A machine-learned model estimated all of the following values to approximate the stated functional; they are not calculations or measurements. Some random noise has been added.

Evaluating the total binding energy (fully separated minus clustered, neutral charge states throughout) for a vacant site bordered by two C and two Bi in substitutional positions in Si with estimated HSE06 gives 5.4 eV.
Estimated HSE06 puts the interstitial-to-cluster binding energy for the B interstitial trapped by the vacancy-centred P3V cluster in silicon (remark: all defects neutral) at about 4.86 eV.
For Y substituting for Si and Na occupying one Ge site in adjacent positions in the SiGe lattice, we find the estimated HSE06 binding energy (drop in energy from two distant neutral defects to one neutral pair) to be 3.39 eV.
The estimated HSE06 functional places the total vacancy-dopant binding energy for a vacancy whose nearest neighbours include one Zn and one Sn in Ge (Fd-3m) (remark: all defects neutral) at 1.7 eV.
